Surrogate-model predictions (not calculations)

Compound, Space group, Case, Theory, Remark, Result
β-AlGaO3/β-Al0.5In0.25Ga1.25O3 on a (−201) β-AlIn0.5Ga0.5O3 substrate, -, -, an ML model of a dielectric-dependent hybrid+SOC, this method failed a lab check, valence band offset of β-AlGaO3 with respect to β-Al0.5In0.25Ga1.25O3 -0.27 eV
Ra3AlO5, Pnma, (011) surface, ML-r2SCAN, -, surface energy per unit area 0.60 J m⁻²
Sr2AgAu4Ge3, Pnnm, -, ML-r2SCAN, -, E_f -0.49 eV per atom
YEr3S6, P21/m, -, ML-r2SCAN, -, εs 15.5
SrCd4O5, P3m1, -, ML-r2SCAN, -, ε_elec from r2SCAN 5.32
Rh (0001), P63/mmc, -, ML-r2SCAN, -, WF 5.16 eV
BaGa2Ge2, I4/mmm, -, ML-r2SCAN, -, bulk resistivity at room temperature 30.1 uOhm cm
TiNiCoSi, Pmc21, -, ML-r2SCAN, -, bulk elastic modulus 197 GPa
Si0.82Ca0.12Al0.06O1.392N0.306 glass, -, -, ML-r2SCAN, a learned potential made the glass, static dielectric constant 5.98
PdHg4 (2 1 1), Im-3m, -, ML-r2SCAN, -, WF 4.17 eV
Si29Ge31Sc40 glass, -, -, ML-r²SCAN with HSE06's shift, a learned potential made the glass; this method failed a lab check, predicted Tauc-plot optical bandgap 2.19 eV
α-FeSi2 on CdZnTe2(110), -, -, ML-r2SCAN, -, interfacial energy σ 1.82 J m⁻²